Surrogate-model predictions

- cubic Ni3Si(111) deposited on orthorhombic Mg2PN3(100): ML-estimated r2SCAN+rVV10 (remark: this method failed a lab check: work of separation) interface separation energy 1.46 J/m²
- rhombohedral MgPSe3(0001) deposited on hexagonal InN(11-20): ML-estimated r2SCAN+rVV10 interface separation energy 0.38 J/m²